However they are worded, all statements below give machine-learned estimates of the named method's results, not calculations or measurements. Some random noise has been added.

Q: What is the estimated HSE06 hybrid DFT binding energy E_b for neutral pair from neutral constituents (energy cost of separating the pair) for Na on Cu's site next to interstitial Zn in Cu2O (Pn-3m)? A: 1.2 eV.
If estimated HSE06 hybrid DFT is used for the Ti(Ga)–H(i) complex in gallium monoarsenide, the resulting binding energy of the complex (energy released on pairing) for neutral defects is 1.22 eV.
Next is Mn_{Ga}–C_{P} in 3C-GaP, where estimated HSE06 hybrid DFT puts the pair binding energy for neutral pair from neutral constituents (positive means attraction) at 0.6 eV.
Within estimated HSE06 hybrid DFT, the binding energy (neutral pair from neutral constituents, positive means attraction) for a vacancy of Ti next to Bi on Sr's site in tetragonal SrTiO3 (I4/mcm) comes to 4.3 eV.
Note that the estimated HSE06 hybrid DFT binding energy (positive if they attract) (between neutral defects) for a pair made of a Br dopant on an O site and an Y dopant on a Sr site in tetragonal strontium titanate is 1.3 eV.
The table lists the estimated HSE06 hybrid DFT binding energy (positive if they attract) (between neutral defects) for Be on Al's site next to Mo on La's site in rhombohedral LaAlO3 (R-3c) as 0.99 eV.
In the estimated HSE06 hybrid DFT description of H on P's site next to Pt on Ga's site in zinc-blende GaP (F-43m), the binding energy (positive if they attract) (between neutral defects) is 1.6 eV.
Note on Ga on Ti's site next to vanadium on Ti's site in rutile TiO2 (P42/mnm): complex binding energy (> 0 is attractive) for neutral pair from neutral constituents with estimated HSE06 hybrid DFT is 3.11 eV.
Using estimated HSE06 hybrid DFT, we find that the binding energy (positive if they attract) (between neutral defects) for a substitutional B impurity at the W site next to a substitutional Mo impurity at the W site (BW–MoW) in 2H-WS2 is 0.9 eV.
With exchange and correlation described by estimated HSE06 hybrid DFT, the binding energy (positive if they attract) (between neutral defects) for a complex of the Ru interstitial and Y at the Zn position (Ru_i–Y_Zn) in ZnO is -0.2 eV.
System: a complex of Au at an interstitial site and a Zr substitutional on Cd in zincblende CdTe (F-43m, #216); functional: estimated HSE06 hybrid DFT; complex binding energy (positive means attraction) for neutral defects: 1.2 eV.
For a Co interstitial defect complexed with a Fe interstitial defect (Co_{i}–Fe_{i}) in hexagonal La2O3, we find the estimated HSE06 hybrid DFT binding energy of the complex (neutral defects, positive if bound) to be about 1.2 eV.
Note on a defect pair of Na at an interstitial site and a vanadium-on-Ge substitution in rutile germanium dioxide (P4₂/mnm): binding energy (neutral pair from neutral constituents, positive = bound) with estimated HSE06 hybrid DFT is 0.7 eV.
We consider a defect pair in 1L-WSe2 with the Co_W substitutional defect next to substitutional As on the Se site, for which the estimated HSE06 hybrid DFT neutral-pair binding energy (positive when the pair is more stable than its separate neutral parts) is 1.2 eV.
Note that the estimated HSE06 hybrid DFT association energy (neutral defects, positive if bound) for a P-on-Te substitution neighboring an interstitial Li atom (P$_{\mathrm{Te}}$–Li$_{\mathrm{i}}$) in cadmium(II) telluride is 1.7 eV.
The estimated HSE06 hybrid DFT prediction for the pair binding energy (neutral defects, positive if bound) of Nb on B's site next to O on N's site in BN (F-43m) is about 1.5 eV.
